Surrogate-model predictions

ML-estimated r2SCAN+rVV10 run on Nb2GaC (10-10) on top of body-centered cubic W (110) finished: work of separation = 2.93 J/m²
ML-estimated r2SCAN+rVV10 run on YCu5 (11-21) on top of Ru (10-10) finished: work of separation = 4.03 J/m²
ML-estimated r2SCAN+rVV10 run on FePt (001) on top of In4Te3 (010) (remark: this method failed a lab check: work of separation) finished: work of separation = 1.68 J/m²
ML-estimated r2SCAN+rVV10 run on TbAs (100) on top of WSi2 (110) finished: work of separation = 1.89 J/m²
ML-estimated r2SCAN+rVV10 run on Ir3Si4 (100) on top of VN (100) finished: work of separation = 2.04 J/m²
ML-estimated r2SCAN+rVV10 run on P-3m1 NiTe2(0001) on P63/mmc Tc(10-10) finished: work of separation = 2.44 J/m²
ML-estimated r2SCAN+rVV10 run on Pm-3m MgAg(100) on Fm-3m Au(110) finished: work of separation = 2.94 J/m²
ML-estimated r2SCAN+rVV10 run on P63/mmc Tl(0001) on Fm-3m Tl2PtCl6(111) (remark: this method failed a lab check: work of separation) finished: work of separation = 0.57 J/m²